Surrogate-model predictions

cubic Rb2S(111) on top of orthorhombic BaSiO3(001) by ML-r²SCAN+rVV10 → W_sep 0.46 J/m2
tetragonal CuAl2(101) on top of orthorhombic MoP2(010) by ML-r²SCAN+rVV10 → W_sep 1.76 J/m2
Pm-3m AuZn(100) on R-3m RbSmS2(10-14) by ML-r²SCAN+rVV10 (remark: this method failed a lab check: work of separation) → W_sep 1.07 J/m2
Co(0001)/B-terminated CuAl2-structured Mo2B(001) interface by ML-r²SCAN+rVV10 (remark: this method has passed no lab check, and failed one on pairs that react) → W_sep 4.53 J/m2
R-3c LaCuO3(11-20) on P63/mmc LiO(11-20) by ML-r²SCAN+rVV10 (remark: this method failed a lab check: work of separation) → W_sep 1.9 J/m2
tetragonal BaCu2O2(100) on top of cubic MgAl2O4(111) by ML-r²SCAN+rVV10 → W_sep 2.73 J/m2
P63/mmc Hf3Al3C5(0001) on P63/mmc Ti2AlN(10-10) by ML-r²SCAN+rVV10 → W_sep 1.65 J/m2
cubic NbC(100) on top of perovskite Ti3AlC(100) by ML-r²SCAN+rVV10 → W_sep 2.83 J/m2
cubic LaPb3(111) on top of fcc Pb(111) by ML-r²SCAN+rVV10 → W_sep 1.15 J/m2
Pnma MoGe2(100) on R-3c Ga2O3(0001) by ML-r²SCAN+rVV10 (remark: this method failed a lab check: work of separation) → W_sep 1.25 J/m2
orthorhombic Cr3C2(001) on top of tetragonal Cu2HgGeS4(001) by ML-r²SCAN+rVV10 (remark: this method failed a lab check: work of separation) → W_sep 2.78 J/m2
La(001) on BaWO4(001) (scheelite structure) by ML-r²SCAN+rVV10 (remark: this method failed a lab check: a work of adhesion's change between two substrates) → W_sep 0.86 J/m2